Surrogate-model predictions:

We ran ML-r2SCAN meta-GGA on amorphous La$_2$O$_3$–Y$_2$O$_3$–SiO$_2$ (48.3 mol% La$_2$O$_3$, 18.3 mol% Y$_2$O$_3$, 33.3 mol% SiO$_2$) (remark: a learned potential made the glass) and found that its estimated gap with tail states is 4.2 eV.

When amorphous As33Si20S31Te16 is calculated with ML-HSE06 hybrid DFT (remark: a learned potential made the glass), the estimated gap without tail states is 2.2 eV.

We ran ML-r2SCAN+D3 on amorphous As$_{32}$S$_{25}$Ga$_{20}$Si$_{19}$Se$_4$ (remark: a learned potential made the glass) and found that its estimated gap without tail states is 1.8 eV.

When amorphous Al0.51Si0.49O0.965N0.52 is calculated with ML-HSE06 hybrid DFT (remark: a learned potential made the glass), the estimated gap with tail states is 4.4 eV.

When amorphous Si$_{0.68}$Y$_{0.19}$Al$_{0.13}$O$_{1.68}$N$_{0.11}$ is calculated with ML-HSE06 hybrid DFT (remark: a learned potential made the glass), the estimated gap with tail states is 5.2 eV.

When amorphous As40Sb8Ge46Te6 is calculated with ML-r2SCAN+D3 (remark: a learned potential made the glass), the estimated gap without tail states is 1.2 eV.

We ran ML-HSE06 hybrid DFT on amorphous Ge26As7S29Te38 (remark: a learned potential made the glass) and found that its estimated gap without tail states is 1.7 eV.

When amorphous Al47Sc43Ge10 oxide is calculated with ML-r2SCAN meta-GGA (remark: a learned potential made the glass), the estimated gap with tail states is 4.1 eV.

We ran ML-HSE06 hybrid DFT on amorphous Te$_{46}$As$_{29}$Se$_{25}$ (remark: a learned potential made the glass) and found that its estimated gap without tail states is 1.5 eV.

We ran ML-HSE06 hybrid DFT on amorphous Si75Ta18Al7 oxide (remark: a learned potential made the glass) and found that its estimated gap with tail states is 5.2 eV.

When amorphous SiO$_2$–Al$_2$O$_3$–SrO (76.8 mol% SiO$_2$, 13 mol% Al$_2$O$_3$, 10.2 mol% SrO) is calculated with ML-HSE06 hybrid DFT (remark: a learned potential made the glass), the estimated gap with tail states is 5.7 eV.

We ran ML-HSE06 hybrid DFT on amorphous SiO$_2$–Sc$_2$O$_3$–TiO$_2$ (59.9 mol% SiO$_2$, 19.8 mol% Sc$_2$O$_3$, 20.4 mol% TiO$_2$) (remark: a learned potential made the glass) and found that its estimated gap with tail states is 4.7 eV.

We ran ML-r2SCAN meta-GGA on amorphous Al$_{0.52}$Si$_{0.48}$O$_{1.2}$N$_{0.36}$ (remark: a learned potential made the glass) and found that its estimated gap with tail states is 3.6 eV.

When amorphous Sb59Mg41 oxynitride with 28% N is calculated with ML-r2SCAN meta-GGA (remark: a learned potential made the glass), the estimated gap with tail states is 2.2 eV.

When amorphous As69Al24La7 oxynitride with 34% N is calculated with ML-r2SCAN meta-GGA (remark: a learned potential made the glass), the estimated gap with tail states is 2.6 eV.

We ran ML-r2SCAN+D3 on amorphous Se$_{64}$Sb$_{28}$Ge$_8$ (remark: a learned potential made the glass) and found that its estimated gap without tail states is 1.5 eV.

We ran ML-HSE06 hybrid DFT on amorphous Se$_{35}$Si$_{30}$Sb$_{22}$Ga$_{13}$ (remark: a learned potential made the glass) and found that its estimated gap without tail states is 1.7 eV.

We ran ML-HSE06 hybrid DFT on amorphous Se$_{63}$Ge$_{29}$Si$_8$ (remark: a learned potential made the glass) and found that its estimated gap without tail states is 2.2 eV.

We ran ML-HSE06 hybrid DFT on amorphous Si$_{0.75}$Y$_{0.18}$Ti$_{0.07}$O$_{1.06}$N$_{0.57}$ (remark: a learned potential made the glass) and found that its estimated gap with tail states is 3.5 eV.

We ran ML-r2SCAN meta-GGA on amorphous Ta$_2$O$_5$–SiO$_2$–MgO (26.6 mol% Ta$_2$O$_5$, 46.8 mol% SiO$_2$, 26.6 mol% MgO) (remark: a learned potential made the glass) and found that its estimated gap with tail states is 3.8 eV.

We ran ML-HSE06 hybrid DFT on amorphous Sr41Al32La18Si9 oxide (remark: a learned potential made the glass) and found that its estimated gap with tail states is 4.8 eV.

We ran ML-HSE06 hybrid DFT on amorphous Si0.92Ta0.08O1.805N0.157 (remark: a learned potential made the glass) and found that its estimated gap with tail states is 4.4 eV.

We ran ML-HSE06 hybrid DFT on amorphous La$_{0.56}$Si$_{0.44}$O$_{1.45}$N$_{0.18}$ (remark: a learned potential made the glass) and found that its estimated gap with tail states is 4.8 eV.

When amorphous Al$_2$O$_3$–SiO$_2$–TiO$_2$ (44.9 mol% Al$_2$O$_3$, 31.9 mol% SiO$_2$, 23.2 mol% TiO$_2$) is calculated with ML-r2SCAN meta-GGA (remark: a learned potential made the glass), the estimated gap with tail states is 3.2 eV.